Estimates from a network trained on simulations for real and hypothetical materials (not simulated directly).

compound  space group  system  functional  remark  result
Y$_3$Th$_2$Mg$_6$Pt$_6$Au$_4$  I4/mmm  -  ML-r2SCAN meta-GGA  -  mean sound speed 1.97 km/s
indium chromium vanadium fluoride InCrVF$_6$  P312  temperature: 300 K  ML-r2SCAN+U  -  lattice thermal diffusivity 0.68 mm²/s
non-crystalline Zr-Te-O-N (cation ratio Zr:Te = 60:40, N/(N+O) = 0.13)  -  -  ML-r2SCAN+rVV10  a learned potential made the glass  mean bond length 2.098 Å
Hf6CoPPtRh3  P4/nmm  -  ML-r2SCAN meta-GGA  -  spin polarisation of current 1 %
Ti-Cr-In compound Ti$_4$CrIn$_3$  P4/mmm  -  ML-r2SCAN meta-GGA  -  elastic constant (C66) 52.9 GPa
Ge/Ga$_{0.4375}$In$_{0.5625}$P heterojunction (substrate: Ge(001))  -  -  ML-HSE06 + spin-orbit coupling  -  estimated second layer's gap 1.78 eV
C$_{16}$H$_{12}$BrSO$_3$  P$\bar{1}$  -  ML-r2SCAN+rVV10 shifted to the HSE06 gap  -  onset of direct absorption at 10 per μm 3.38 eV
sodium scandium sulfide NaScS$_2$  P3m1  -  ML-r2SCAN shifted to the HSE06 gap  -  estimated onset above band gap 0.766 eV